Estimated by a model fitted to DFT

compound; functional; remark; work of separation W_sep [J/m2]
Pm-3m NbIr3(100)/Pm-3m MgAu(111) stack; surrogate r2SCAN+rVV10; -; 3.56
R-3m B(01-12)/Pmc21 ScAlN2(010) [wurtzite (10-10)] stack; surrogate r2SCAN+rVV10; -; 3.08
I4/mmm K2UO4(001)/Fm-3m TbN(100) stack; surrogate r2SCAN+rVV10; -; 0.6
Fm-3m Pt(100)/I4/mcm W2B(211) stack; surrogate r2SCAN+rVV10; -; 5.37
Imm2 Cu2GeTe3(010) on I41/amd TiO2(101); surrogate r2SCAN+rVV10; this method failed a lab check: work of separation; 0.29
Pm-3m YbPd(111)/P-3m1 Ba5Ta4O15(0001) stack; surrogate r2SCAN+rVV10; this method failed a lab check: work of separation; 1.25
P63mc BeO(11-20) on Pn-3m Ag2O(110); surrogate r2SCAN+rVV10; -; 1.08
Im-3m Mo(100) on Immm CsS(011); surrogate r2SCAN+rVV10; this method failed a lab check: work of separation; 1.81
Pm-3m CoGa(110)/P42/mnm CoGa3(100) stack; surrogate r2SCAN+rVV10; -; 2.58
Pm-3m Ba3SnO(100)/Pm-3m LaCd(110) stack; surrogate r2SCAN+rVV10; -; 1.34
P6/mmm ZrB2(10-11) on R-3m RbDyS2(10-14); surrogate r2SCAN+rVV10; this method failed a lab check: work of separation; 1.36
Pm-3m BaSnO3(110)/Fd-3m Gd2Ti2O7(110) stack; surrogate r2SCAN+rVV10; -; 1.64
Ima2 Ca2Al2O5(010)/I-42m NiSi3P4(102) stack; surrogate r2SCAN+rVV10; -; 1.61
Fd-3m PrMg2(100)/P63/mmc Hf(10-10) stack; surrogate r2SCAN+rVV10; -; 2.54
CuAu(101) on TaN-ended TaN(11−21) (ε-TaN structure); surrogate r2SCAN+rVV10; this method has passed no lab check, and failed one on pairs that react; 2.55
P63/mmc Ti2AlN(0001)/I4/mcm Ir3Si(001) stack; surrogate r2SCAN+rVV10; -; 6.93
Pm-3m TiIr3(100) on I41/a CaWO4(001); surrogate r2SCAN+rVV10; this method failed a lab check: work of separation; 1.94
Fm-3m InTe(110)/Pm-3m Ca3SnO(110) stack; surrogate r2SCAN+rVV10; this method failed a lab check: work of separation; 1.22
P63/mcm Sc5Si3(0001)/Pnma HfSi(001) stack; surrogate r2SCAN+rVV10; -; 2.89
Fm-3m ScSe(100)/I4/mmm Dy2O2Te(101) stack; surrogate r2SCAN+rVV10; this method failed a lab check: work of separation; 1
Ga(010) on top of HfSi(111) (FeB structure); surrogate r2SCAN+rVV10; this method has passed no lab check, and failed one on pairs that react; 2.26
Pm-3m Ni3Ge(100)/Fd-3m YPt2(110) stack; surrogate r2SCAN+rVV10; -; 3.66
Pm-3m VRh3(110)/I-4 ZnGa2Se4(100) stack; surrogate r2SCAN+rVV10; this method failed a lab check: work of separation; 2.02
Im-3m Fe(111)/Fm-3m Rh(100) stack; surrogate r2SCAN+rVV10; -; 4.58